Estimates for ideal, clean interfaces

{"formula": "Pd(111) coating on rutile-structured OsO2(101)", "xc": "ML-predicted r²SCAN+rVV10", "remark": "this method has passed no lab check, and failed one on pairs that react", "W_sep [J m-2]": 2.22}
{"formula": "Fm-3m MgSe(100) on R-3 Ba2BiSbO6(01-12)", "xc": "ML-predicted r²SCAN+rVV10", "W_sep [J m-2]": 0.69}
{"formula": "monoclinic SrAl4O7(110) covered by hcp Os(10-11)", "xc": "ML-predicted r²SCAN+rVV10", "remark": "this method failed a lab check: work of separation", "W_sep [J m-2]": 1.91}
{"formula": "rhombohedral Tl2O(0001) covered by orthorhombic W2C(010)", "xc": "ML-predicted r²SCAN+rVV10", "remark": "this method failed a lab check: work of separation", "W_sep [J m-2]": 1.58}
{"formula": "cubic Co2MnGa(100) covered by hexagonal Sc5Si3(10-10)", "xc": "ML-predicted r²SCAN+rVV10", "W_sep [J m-2]": 3.9}
{"formula": "rock-salt TbTe(100) covered by pyrite-type PdAs2(100)", "xc": "ML-predicted r²SCAN+rVV10", "W_sep [J m-2]": 1.46}
{"formula": "Hf(0001) coating on MnP-structured NiGe(111)", "xc": "ML-predicted r²SCAN+rVV10", "remark": "this method has passed no lab check, and failed one on pairs that react", "W_sep [J m-2]": 3.81}